Machine-learning estimates, not calculations

formula  symmetry  case  functional  result
o-HfO$_{2}$  Pca2$_{1}$  Be$_{i}$-La$_{Hf}$ associate  ML-estimated HSE06 hybrid DFT  binding energy E$_{b}$ for Fermi energy at the conduction band edge (positive means attraction) 0.32 eV
beta-Ga$_{2}$O$_{3}$  C2/m  Te$_{O}$-Hf$_{Ga}$ associate  ML-HSE06 hybrid DFT  binding energy E$_{b}$ for (Hf$_{Ga}$-Te$_{O}$)$^{3+}$ formed from Hf$_{Ga}^{+}$ + Te$_{O}^{2+}$ (positive means attraction) -0.8 eV
Al1 N1  -  Y$_{Al}$-Sc$_{Al}$ associate  ML-HSE06 hybrid DFT  binding energy E$_{b}$ for (Sc$_{Al}$-Y$_{Al}$)$^{+}$ formed from Sc$_{Al}^{0}$ + Y$_{Al}^{+}$ (positive means attraction) 0 eV
rhombohedral LaAlO3  R-3c  Ca on La's site next to interstitial Na  surrogate HSE06 hybrid DFT  binding energy E$_{b}$ for Fermi energy at mid-gap (positive means attraction) 0.39 eV